cubic YbNi₆Ir₄ (#217) | ML-DFT (r2SCAN) | absorption of a small sphere in water (400 to 700 nm): 11.8 μm²/μm³
orthorhombic Mo₂CoPt (#47) | ML-DFT (r2SCAN) | absorption of a small sphere in water (400 to 700 nm): 8.42 μm²/μm³